Values estimated by a neural network for known or invented materials (not simulated directly):

crystal	symmetry	functional	remark	result
K0.5Na0.5Ta0.75Sb0.25O3–BiAlxGa1−xO3 (x = 0.5) heterointerface on a (001) SrTiO3 substrate	-	an ML model of a dielectric-dependent hybrid + spin-orbit coupling	this method failed a lab check	hole barrier from K0.5Na0.5Ta0.75Sb0.25O3 into BiAl0.5Ga0.5O3 -1.18 eV
I41/amd Mg2NF(101) on I4/mmm Ba2ZnN2(001)	-	ML-r²SCAN+rVV10	this method failed a lab check	interfacial work of separation 1.19 J/m²
a-Ga2O3–SnO2–In2O3 (30.5 mol% Ga2O3, 58.2 mol% SnO2, 11.3 mol% In2O3)	-	ML-r²SCAN+rVV10	a learned potential made the glass	energy of formation from the elements -1.85 eV atom⁻¹
a-(SiO2)0.667(Na2O)0.187(P2O5)0.147	-	ML-r²SCAN with HSE06's shift	a learned potential made the glass; this method failed a lab check	estimated E_Tauc 6.70 eV
2L-Ti5P2S4	-	ML-r²SCAN+rVV10	this method failed a lab check	work of adhesion 0.396 J/m²
ZrVO4H	C2/m	ML-DFT (r2SCAN)	-	mh* 6.7 m₀
Na3TeF7	Cm	ML-DFT (r2SCAN)	-	mh* 8.5 m₀
a-(TeO2)0.57(ZnO)0.32(HfO2)0.11	-	ML-r²SCAN with HSE06's shift	a learned potential made the glass; this method failed a lab check	estimated E_Tauc 3.78 eV
Ti2Ni3Bi2AsIr3Ru	Pmmm	ML-DFT (r2SCAN)	-	G-modulus 56 GPa
1L arsenene in contact with Sc(0001)	-	ML-r²SCAN+rVV10	-	Wad (unrelaxed) 4.70 J/m²
Ca(001) on MgWO4(010) (wolframite structure)	-	ML-r²SCAN+rVV10 with HSE06 band edges	-	barrier height ΦBn 0.39 eV
YHAt2	P63/mmc	ML-r²SCAN+rVV10	-	mh* 0.84 m₀